# Predictions of a model fitted to DFT for possibly hypothetical materials (not simulated directly)

ML-r2SCAN+rVV10 run on GaDy₄S₂ (space group Cmcm) finished: density of electronic states at ε_F = 0.580 per eV per atom
ML-r²SCAN run on Cu₂Pd₃ (space group I4/mmm) finished: density of electronic states at ε_F = 0.76 per eV per atom
ML-r²SCAN run on Sn₃Cu₂Fe₈B₂ (space group C2/m) finished: density of electronic states at ε_F = 0.439 per eV per atom
ML-r²SCAN run on BaSr₃Ca₆AlGe₃Pd₄ (space group P1) finished: density of electronic states at ε_F = 0.422 per eV per atom
ML-r²SCAN run on Ag₅Co₅Ga₂Sc₅Zr₃ (space group P3̄m1) finished: density of electronic states at ε_F = 0.524 per eV per atom
ML-r²SCAN run on Ca2Pd5Ge2 (space group P4/mmm) finished: density of electronic states at ε_F = 0.425 per eV per atom
ML-r²SCAN run on Co₆NbTa₆ (space group Cmmm) finished: density of electronic states at ε_F = 0.668 per eV per atom
ML-r2SCAN+rVV10 run on RbCuZrTe2S (space group Cmcm) finished: density of electronic states at ε_F = 0.0247 per eV per atom
ML-r²SCAN run on Pd₉ScLa₂ (space group R3̄m) finished: density of electronic states at ε_F = 0.520 per eV per atom
ML-r²SCAN run on SnGaPd₄Sc₂ (space group R3̄m) finished: density of electronic states at ε_F = 0.444 per eV per atom
ML-r²SCAN run on Pd₂MgSc₃ (space group P4/mmm) finished: density of electronic states at ε_F = 0.654 per eV per atom
ML-r²SCAN run on ZnSrGe (space group Pnma) finished: density of electronic states at ε_F = 0.138 per eV per atom
ML-r²SCAN run on Ti4Mn4Si7 (space group I4/mmm) finished: density of electronic states at ε_F = 0.530 per eV per atom
ML-r²SCAN run on AgZrNb (space group C2/m) finished: density of electronic states at ε_F = 0.78 per eV per atom
ML-r²SCAN run on Ca3Co16As8Pb (space group P42/mnm) finished: density of electronic states at ε_F = 0.494 per eV per atom
ML-r²SCAN run on GaLaBa₃ (space group P2₁/m) finished: density of electronic states at ε_F = 0.73 per eV per atom
ML-r²SCAN run on Ru₂Sn₂InTaLi₂ (space group P4/mmm) finished: density of electronic states at ε_F = 0.344 per eV per atom
ML-r²SCAN run on Sr5Sn2 (space group Cccm) finished: density of electronic states at ε_F = 0.142 per eV per atom
ML-r²SCAN run on Ir₆InBa₅ (space group Immm) finished: density of electronic states at ε_F = 0.618 per eV per atom
ML-r²SCAN run on LaPd5Zn2 (space group Immm) finished: density of electronic states at ε_F = 0.304 per eV per atom
ML-r²SCAN run on TaHf₅C₆ (space group C2/m) finished: density of electronic states at ε_F = 0.154 per eV per atom
ML-r²SCAN run on Ga₂Mn₆Sr (space group P4/mmm) finished: density of electronic states at ε_F = 0.504 per eV per atom
ML-r2SCAN+rVV10 run on Ag₆Cu₅ (space group C2/m) finished: density of electronic states at ε_F = 0.273 per eV per atom
ML-r²SCAN run on Pt₅Y (space group Cmmm) finished: density of electronic states at ε_F = 0.78 per eV per atom
ML-r²SCAN run on Al₃TiZr₄ (space group C2/m) finished: density of electronic states at ε_F = 0.703 per eV per atom
ML-r²SCAN run on Cu₅PdGe₆ (space group Cmmm) finished: density of electronic states at ε_F = 0.342 per eV per atom
ML-r²SCAN run on Ni₆Ta₂B (space group I4/mmm) finished: density of electronic states at ε_F = 0.573 per eV per atom
ML-r²SCAN run on Y₂Ag₃PPd₄Pb₂ (space group P4mm) finished: density of electronic states at ε_F = 0.372 per eV per atom
ML-r²SCAN run on Sn₂Mo₂ZrHf (space group I4mm) finished: density of electronic states at ε_F = 0.415 per eV per atom
ML-r²SCAN run on GaFe₄SiAg₂ (space group P6/mmm) finished: density of electronic states at ε_F = 0.480 per eV per atom
ML-r²SCAN run on SnPd₂Mg₂ (space group R3̄m) finished: density of electronic states at ε_F = 0.322 per eV per atom
ML-r²SCAN run on NiZn8Ga2 (space group C2/m) finished: density of electronic states at ε_F = 0.253 per eV per atom